Machine-learning estimates for real and hypothetical materials.

We ran ML-r2SCAN on Mg3ScNi12B2 (space group I4mm) and found that its C12 is 115 GPa.
When LaIrZn2 (space group Cmcm) is calculated with ML-r2SCAN, the C12 is 62 GPa.